# Surrogate-model predictions for real and hypothetical materials

[ML-r2SCAN with HSE06 band edges] ScPd3/GaSb(110) (remark: this method failed a lab check): electron barrier = 0.35 eV